Machine-learning estimates, not calculations

diamond cubic Si (Fd-3m), interstitial Co next to interstitial Li by ML-hybrid DFT (HSE06) → binding energy of the complex for Fermi energy at the valence band edge (positive = bound) -0.28 eV
monoclinic HfO2 (P21/c), Sc on Hf's site next to interstitial Be by ML-estimated hybrid DFT (HSE06) (remark: shallow levels aren't counted) → (+/-) charge transition level above the VBM 4.66 eV